Machine-learning estimates, not calculations

the AlTi4N3(0001)/Ti2AlC(0001) interface was studied in ML-predicted r²SCAN+rVV10, where its work of separation equals 4.9 J/m².
Within ML-predicted r²SCAN+rVV10, the ThRh3(100)/PtP2(100) interface (remark: this method failed a lab check: work of separation) is found to have a work of separation of 4.3 J/m².